Predictions of a model fitted to DFT for materials that may not exist (not first-principles results)

ML-DFT-r2SCAN gives Y2ZrTaN5 (No. 36) a CBM effective mass of 0.48 mₑ. ML-r²SCAN+rVV10 gives C16H12Cl2O3 (No. 9) a CBM effective mass of 8.3 mₑ. ML-DFT-r2SCAN gives La2(SiN2)NBr (No. 65) a CBM effective mass of 0.96 mₑ. ML-DFT-r2SCAN gives Zr2O(AsO4)2 (No. 64) a CBM effective mass of 1.75 mₑ. ML-r²SCAN+U+rVV10 gives CsSc3Mn4Br16 (No. 2) a CBM effective mass of 9.5 mₑ. ML-DFT-r2SCAN gives Ca5CuO6 (No. 12) a CBM effective mass of 18.2 mₑ. ML-DFT-r2SCAN predicts that Au2MoO4 (No. 13) has a CBM effective mass of 1.33 mₑ. ML-r²SCAN+U predicts that CaSi2(AsO4)2 (No. 148) has a CBM effective mass of 1.78 mₑ. ML-DFT-r2SCAN gives Rb2Na5PPdS4F6 (P-1) a CBM effective mass of 3.7 mₑ. ML-DFT-r2SCAN gives TiSb2O7 (No. 14) a CBM effective mass of 0.77 mₑ. ML-DFT-r2SCAN gives LaSc2N3 (No. 44) a CBM effective mass of 0.38 mₑ. ML-DFT-r2SCAN predicts that Np10S19 (No. 86) has a CBM effective mass of 7.6 mₑ.